{"compound": "CoFeSe3", "space_group": "C2/c", "method": "ML-r²SCAN", "maximum plasma energy ħω_p [eV]": 1.62}
{"compound": "Ca2Sr3Zn", "space_group": "#65", "method": "ML-r²SCAN", "maximum plasma energy ħω_p [eV]": 2.97}
{"compound": "La6Sc20Ag9Ge12Pt21", "space_group": "P-4m2", "method": "ML-r²SCAN", "maximum plasma energy ħω_p [eV]": 3.04}
{"compound": "Ag2Cu3Pt3", "space_group": "#47", "method": "ML-r²SCAN", "maximum plasma energy ħω_p [eV]": 6.46}
{"compound": "SrRu2In3", "space_group": "Cmcm", "method": "ML-r²SCAN", "maximum plasma energy ħω_p [eV]": 3.39}
{"compound": "MnRhSi2Y", "space_group": "#119", "method": "ML-r²SCAN", "maximum plasma energy ħω_p [eV]": 2.55}
{"compound": "IrPd2Zn4", "space_group": "#166", "method": "ML-r²SCAN", "maximum plasma energy ħω_p [eV]": 5.98}
{"compound": "Be2Cu7In3Pd3Pt3", "space_group": "#119", "method": "ML-r²SCAN", "maximum plasma energy ħω_p [eV]": 5.98}
{"compound": "Sr6Mg5Zr", "space_group": "Cmmm", "method": "ML-r²SCAN", "maximum plasma energy ħω_p [eV]": 2.52}
{"compound": "Mo3VY2", "space_group": "#123", "method": "ML-r²SCAN", "maximum plasma energy ħω_p [eV]": 4.84}
{"compound": "CrGe4Ir5La2Si2", "space_group": "#139", "method": "ML-r²SCAN", "maximum plasma energy ħω_p [eV]": 3.06}
{"compound": "Ba5Sc6In8Cu2", "space_group": "C2", "method": "ML-r²SCAN", "maximum plasma energy ħω_p [eV]": 2.13}
{"compound": "Mg5SiTi6", "space_group": "#71", "method": "ML-r²SCAN", "maximum plasma energy ħω_p [eV]": 2.13}
{"compound": "MoNbRh", "space_group": "#38", "method": "ML-r²SCAN", "maximum plasma energy ħω_p [eV]": 5.65}
{"compound": "Au5Co7Cu4GeMg3", "space_group": "#115", "method": "ML-r²SCAN", "maximum plasma energy ħω_p [eV]": 4.95}
{"compound": "PdY4Zn3", "space_group": "#25", "method": "ML-r²SCAN", "maximum plasma energy ħω_p [eV]": 3.90}